Estimated by a model fitted to DFT

1. KI (100) [Fm-3m] covered by BN (110) [F-43m]: estimated r2SCAN+rVV10 work of separation (WoS) 0.31 J m⁻²
2. NbAu2 (10-10) [P6/mmm] covered by VIr3 (111) [Pm-3m]: estimated r2SCAN+rVV10 work of separation (WoS) 5.31 J m⁻²
3. P4/nmm LaOF(001) on I23 Bi12SiO20(110): estimated r2SCAN+rVV10 work of separation (WoS) 0.79 J m⁻²
4. Sr3Sn2O7 (100) [Cmcm] covered by BeSiN2 (100) [Pna21]: estimated r2SCAN+rVV10 work of separation (WoS) 1.65 J m⁻²
5. CaGa4O7 (100) [C2/c] covered by MgF2 (101) [P42/mnm]: estimated r2SCAN+rVV10 work of separation (WoS) 1.43 J m⁻²
6. Tc (0001) [P63/mmc] covered by ScAl3 (111) [Pm-3m]: estimated r2SCAN+rVV10 work of separation (WoS) 3.98 J m⁻²
7. LiF (100) [Fm-3m] covered by Ru (10-10) [P63/mmc]: estimated r2SCAN+rVV10 (remark: this method failed a lab check: work of separation) work of separation (WoS) 0.62 J m⁻²
8. P63mc MgTe(11-20) on P-3m1 Ge2As2Te5(0001): estimated r2SCAN+rVV10 work of separation (WoS) 0.26 J m⁻²
9. AgCd2GaS4 (100) [Pmn21] covered by LiTl (100) [Pm-3m]: estimated r2SCAN+rVV10 (remark: this method failed a lab check: work of separation) work of separation (WoS) 1.3 J m⁻²
10. P63/mcm Zr5Si3(10-10) on R-3c LaCuO3(11-20): estimated r2SCAN+rVV10 work of separation (WoS) 6.53 J m⁻²
11. Pm-3m ErMg(100) on P63/mmc Ru(0001): estimated r2SCAN+rVV10 work of separation (WoS) 3.8 J m⁻²
12. Al5C3N (0001) [P63/mmc] covered by Pd13Te3 (111) [Fd-3m]: estimated r2SCAN+rVV10 (remark: this method failed a lab check: work of separation) work of separation (WoS) 1.96 J m⁻²